These calculated values have been blurred a little, so none is exact.

The table lists the approximate r2SCAN energy relative to the main interface site (as an interstitial, in the interior of GaAs) for the fluorine interstitial at the interface between AlAs and the GaAs(001) substrate (1.56×10¹⁴/cm²) as about 0.84 eV.
In this work, the energy relative to the main interface site (in place of Si, in the interior of Si) for Mg in place of Ge or Si at the interface of Si on Si0.75Ge0.25(001) (1.66×10¹⁴ per cm²) (remark: the alloy is an ordered stand-in) at the approximate r2SCAN level is 0.2 eV.
Approximate r2SCAN | the chlorine interstitial at the interface between Al0.25Ga0.75As and the GaAs(001) substrate (1.56×10¹⁴/cm²) | energy relative to the main interface site (as an interstitial, in the interior of Al0.25Ga0.75As) | about 0.01 eV
According to approximate r2SCAN, the energy relative to the main interface site (in place of Si, in the interior of Si) for an interfacial Zn_Ge or Zn_Si defect in the Ge/Si(110) heterostructure (1.59×10¹⁴/cm²) equals about 0.9 eV.
Density functional theory with approximate r2SCAN puts the energy relative to the main interface site (in place of Ge, in the second atomic layer of Si0.5Ge0.5) for Mg_Ge or Mg_Si at the Si0.5Ge0.5/Si(111) interface (1.95×10¹⁴/cm²) (remark: the alloy is an ordered stand-in) at 0.05 eV.
Note on indium substituted for aluminum or gallium at the interface between Al0.25Ga0.75As and the GaAs(001) substrate (1.56×10¹⁴/cm²): energy relative to the main interface site (in place of Ga, in the interior of GaAs) with approximate HSE06 is 0.0 eV.
Note on Cu as an interstitial at the interface of In0.5Al0.5P on In0.5Ga0.5P(001) (1.55×10¹⁴ per cm²): energy relative to the main interface site (as an interstitial, in the interior of In0.5Ga0.5P) with approximate HSE06 is 0.03 eV.
For Al_Ge or Al_Si at the Si0.75Ge0.25/Si(001) interface (1.69×10¹⁴/cm²) (remark: the alloy is an ordered stand-in), we find the approximate HSE06 energy relative to the main interface site (in place of Si, in the interior of Si) to be about 0.17 eV.
According to approximate r2SCAN, the energy relative to the main interface site (in place of Ge, in the interior of Ge) for an interfacial Be_Ge or Be_Si defect in the Ge/Si(111) heterostructure (1.95×10¹⁴/cm²) equals -0.18 eV.
